formula	space group	case	functional	remark	result
InAlP$_2$(110) covered by PdZn	-	-	ML-r2SCAN	-	γ$_{int}$ 0.86 J/m^2
triclinic Na$_8$O$_{14}$Ti$_5$	P-1, No. 2	-	ML-HSE06	-	ion-clamped dielectric constant 3.27
cubic P$_{36}$Rh$_{16}$Sc$_6$Si$_8$Sr$_3$	Im-3, No. 204	-	ML-r2SCAN	-	G-modulus 76 GPa
stack with a mixed oxide of samarium (50%) and molybdenum (50%) between amorphous SiO$_2$ and amorphous HfO$_2$	-	-	ML-r2SCAN	a learned potential made the glass; this method failed a lab check; the HfO2 is largely crystalline	threshold voltage shift -0.324 V
monoclinic Li$_2$O$_3$Zr	C2/c, No. 15	-	ML-r2SCAN	-	optical dielectric constant calculated with r2SCAN 3.86
MnIrPtGa	I-4m2	-	ML-r2SCAN	-	ΔE$_f$ -0.62 eV/atom
tetragonal CsH$_5$MnP$_2$	I-42m, No. 121	-	ML-r2SCAN	-	electron band mass 1.14 m₀
rhombohedral Al$_4$CuIrPt$_2$	R-3m, No. 166	V$_{\mathrm{Ir}}$[0], Ir-rich conditions	ML-r2SCAN	-	formation energy E$_f$ 1.12 eV
monoclinic HfInMo$_2$Y$_2$	C2/m, No. 12	-	ML-OFR2	-	ΔE$_f$ -0.13 eV/atom
orthorhombic O$_5$SnSr$_3$	Imma, No. 74	-	ML-r²SCAN, averaged at 300 K, over all directions	-	average hole effective mass 2.00 m₀
monoclinic Au$_2$NiO$_4$	P2$_1$/c, No. 14	-	ML-r2SCAN	-	estimated band-gap energy 1.06 eV
orthorhombic As$_2$S$_5$	Pmmn, No. 59	(010) facet, from the bulk band edges	ML-HSE06	-	ionization potential 6.30 eV